# A fitted model's guesses for known or invented materials

ML-HSE06 gives N replacing O (N_O) in Al2Cr3GaSi3O15 [P-1] (remark: further charges may be stable) a transition level above valence band (0/-1) of 2.26 eV.
ML-r2SCAN+rVV10 gives the Pt (001)–Si2N2O (010) interface (remark: this method failed a lab check) a work of separation of 2.33 J/m².
ML-r2SCAN+rVV10 predicts that Ag2YAlSe4 [Cmmm] (at 300 K) has an isotopically pure lattice thermal conductivity of 0.77 W/(m K).
ML-r2SCAN+rVV10 with HSE06 band edges predicts that the Li (110)–Y2Si2O7 (110) interface has an electron barrier of 1.25 eV.
ML-r2SCAN predicts that W3Al in contact with amorphous HfSiO4 (remark: a learned potential made the glass) has a unrelaxed work of separation of 1.45 J/m².
ML-r2SCAN+rVV10 gives amorphous Ni50Zr32Sr18 oxynitride with 11% N (remark: a learned potential made the glass) a formation energy of -2.51 eV/atom.
ML-PBEsol + SOC predicts that InTe2 [Immm] has a resistivity at 300 K of 42.7 μΩ cm.
ML-r2SCAN+rVV10 predicts that NaB12CP [Pm] has a bulk modulus of 195 GPa.
ML-r2SCAN+rVV10 with HSE06 band edges gives Mg on Sc's site in ScI3 [R-3] (remark: further charges may be stable) a transition level above valence band (0/-1) of 0.56 eV.
ML-r2SCAN predicts that TiNbB3 [Cmcm] has a bulk modulus of 271 GPa.
ML-r2SCAN+rVV10 predicts that BiSbP18 [P21/m] has a mean electron mass of 0.78 electron masses.
ML-r2SCAN predicts that Au2Ir5AlB2 [P4/mbm] has a plasma frequency of 4.32 eV.
ML-r2SCAN+rVV10 predicts that P-4m2 Si3Ge(112) [diamond structure (110)] on P63/mmc WS2(0001) (remark: this method failed a lab check) has a work of separation of 0.28 J/m².
ML-r2SCAN predicts that CuTe on ZnS(001) has an interface energy of 0.74 J/m².
ML-r2SCAN gives amorphous Te18Zr9.3Ga5.5Y1.7O65.5 (remark: a learned potential made the glass) a static dielectric constant of 17.2.
ML-r2SCAN with HSE06's shift predicts that amorphous K39Pt32Te19Na10 oxide (remark: a learned potential made the glass; this method failed a lab check) has a predicted Tauc gap of 3.48 eV.
ML-r2SCAN+rVV10 with HSE06 band edges predicts that an orthorhombic PtF4 (010)/hexagonal WSe2 (0001) stack has a valence offset (film less substrate) of -2.16 eV.
ML-HSE06 predicts that amorphous Si59Sc20Mg14La7 oxynitride with 31% N (remark: a learned potential made the glass) has a predicted gap with tail states of 4.33 eV.
an ML model of a learned potential predicts that amorphous GeAsSeS (atomic ratio Ge:As:Se:S = 15:8:15:62) has a density of 2.71 g/cm³.
ML-r2SCAN with HSE06's shift predicts that amorphous Nb14Se72S14 (remark: a learned potential made the glass; this method failed a lab check) has a predicted Tauc gap of 1.37 eV.
ML-r2SCAN+rVV10 with HSE06 band edges predicts that the Fe (110)–YF3 (010) interface has an electron barrier of 3.59 eV.
ML-r2SCAN gives Pd at infinite dilution in zirconium [P6/mmm] a heat of solution from its element of -0.56 eV.
ML-HSE06 + SOC gives the GaAs1−xPx (x = 0.0625)/In0.0625Al0.9375As0.375P0.625 interface on Al0.1875Ga0.8125P(001) (remark: this method failed a lab check) a hole barrier from the first layer into the second of 0.89 eV.
ML-HSE06 predicts that the (0001) face of YCu2InO4 [P-3m1] (from the bulk band edges) has an ionization potential of 5.46 eV.
an ML model of a dielectric-dependent hybrid + SOC gives PbZr0.25Sn0.75O3/BaSnO3 on KTaO3(001) (remark: this method failed a lab check) an electron barrier from the first layer into the second of -0.83 eV.
ML-r2SCAN predicts that NbAl2VSiSe9 [Pmma] has an energy of formation of -0.86 eV per atom.
ML-r2SCAN gives ordered CsSn0.5Ge0.5 [I-4c2] a bulk modulus of 12.3 GPa.
ML-r2SCAN predicts that the (110) face of Al7Sb [P21/m] has a surface energy of 0.63 J/m².
ML-HSE06 gives Li replacing Zn (Li_Zn) in ordered ZnGe0.5Sn0.5P2 [I-4] (remark: further charges may be stable) a transition level above valence band (+1/0) of 0.01 eV.
ML-r2SCAN gives crystalline TiVN2 on amorphous ZrO2 (remark: a learned potential made the glass; this method failed a lab check) an effective work function of 3.76 eV.
ML-r2SCAN gives SrZn15TeS15 [Pmn21] (remark: without LO-TO splitting) a top optical phonon of 355 cm⁻¹.
ML-r2SCAN with HSE06 band edges predicts that GaSb (001) covered by V3Sn (remark: this method failed a lab check) has an electron barrier of 0.49 eV.